Surrogate-model predictions

- HfZrO4 (Pc), Fe_Zr-Zn_Hf complex, an ordered alloy: ML-estimated HSE06 (remark: shallow levels aren't counted) location of ε(+1/0) above the valence band edge 0.76 eV